Neural-network predictions for known or invented materials (not first-principles results).

## tetragonal AlInP2(112) [zincblende (110)]/cubic SiGe(110) stack, fit 2
ML-r2SCAN+rVV10 with HSE06 band edges results
barrier height for holes going from AlInP2 to SiGe: -1.02 eV

## aragonite-type LaBO3(100)/cubic ZnSe(110) stack
ML-r2SCAN+rVV10 with HSE06 band edges results
barrier height for holes going from LaBO3 to ZnSe: -2.38 eV

## fluorite CaF2(110)/tetragonal La2O2Te(103) stack
ML-r2SCAN+rVV10 with HSE06 band edges results
barrier height for holes going from CaF2 to La2O2Te: -5.71 eV

## monoclinic ScTaO4(110)/cubic SrCl2(110) stack
ML-r2SCAN+rVV10 with HSE06 band edges results
barrier height for holes going from ScTaO4 to SrCl2: -0.16 eV

## rhombohedral CuInO2(01-12)/hexagonal MoSe2(0001) stack
ML-r2SCAN+rVV10 with HSE06 band edges results
barrier height for holes going from CuInO2 to MoSe2: -0.07 eV

## I41/amd TbAsO4(100) on Pmc21 InGaN2(100) [wurtzite (11-20)]
ML-r2SCAN+rVV10 with HSE06 band edges results
remark: 4f levels left out
barrier height for holes going from TbAsO4 to InGaN2: -2.59 eV

## hexagonal BeO(11-20)/orthorhombic Ag2GeO3(001) stack
ML-r2SCAN+rVV10 with HSE06 band edges results
barrier height for holes going from BeO to Ag2GeO3: -1.69 eV

## rhombohedral NiBr2(0001)/cubic Ge(111) stack
ML-r2SCAN+rVV10 with HSE06 band edges results
barrier height for holes going from NiBr2 to Ge: -2.24 eV

## Pnma YAlO3(001) on Fm-3m PbTe(100)
ML-r2SCAN+rVV10 with HSE06 band edges results
barrier height for holes going from YAlO3 to PbTe: -3.09 eV

## monoclinic LuNbO4(110)/rhombohedral RbSmO2(0001) stack
ML-r2SCAN+rVV10 with HSE06 band edges results
remark: 4f levels left out
barrier height for holes going from LuNbO4 to RbSmO2: -2.98 eV

## tetragonal Ga2AsP(112) [zincblende (110)]/cubic GaAs(110) stack
ML-r2SCAN+rVV10 with HSE06 band edges results
barrier height for holes going from Ga2AsP to GaAs: -0.16 eV

## cubic C(111)/cubic SiGe(110) stack
ML-r2SCAN+rVV10 with HSE06 band edges results
barrier height for holes going from C to SiGe: -0.80 eV

## P63mc CdS(11-20) on Aea2 Si2CN4(100)
ML-r2SCAN+rVV10 with HSE06 band edges results
barrier height for holes going from CdS to Si2CN4: 0.56 eV

## cubic MgTe2(100)/cubic Ge(100) stack
ML-r2SCAN+rVV10 with HSE06 band edges results
barrier height for holes going from MgTe2 to Ge: -0.80 eV

## cubic ZrO2(110)/cubic CdS(110) stack
ML-r2SCAN+rVV10 with HSE06 band edges results
barrier height for holes going from ZrO2 to CdS: -1.32 eV

## rhombohedral CsICl2(10-11)/tetragonal BaTiO3(100) stack
ML-r2SCAN+rVV10 with HSE06 band edges results
barrier height for holes going from CsICl2 to BaTiO3: 0.55 eV